{"formula": "Nb (110) on PbWO4 (101)", "xc": "ML-r2SCAN+rVV10 with HSE06 band edges", "n-SBH [eV]": 1.25}
{"formula": "Tm2O3", "sg": "R-3c", "case": "(0001) surface plane", "xc": "ML-r2SCAN+rVV10", "remark": "4f levels left out", "valence band maximum below the vacuum level [eV]": 4.55}
{"formula": "hexagonal YSi2", "case": "Si–Y antisite pair, charge: 0", "xc": "ML-r2SCAN", "site-exchange energy for two neighboring atoms [eV]": 3.87}
{"formula": "ordered Si0.5Ge1.5P2H7", "sg": "Pmn21", "xc": "ML-r2SCAN", "valence-band hole effective mass [m_0]": 1.63}
{"formula": "bilayer SnPS3", "xc": "ML-r2SCAN+rVV10", "remark": "this method failed a lab check", "work of adhesion [J/m2]": 0.241}
{"formula": "LaF2", "sg": "P63/mmc", "xc": "ML-HSE06", "estimated energy gap [eV]": 1.29}
{"formula": "SiC", "sg": "P3m1", "case": "As incorporated on the C sublattice (As_C)", "xc": "ML-r2SCAN with HSE06 band edges", "remark": "further charges may be stable", "(0/+1) defect level above the top of the valence band [eV]": 2.70}
{"formula": "BaTh(BO3)2", "sg": "R-3c", "case": "(10-14) surface, from the bulk band edges", "xc": "ML-HSE06", "valence band maximum below the vacuum level [eV]": 7.07}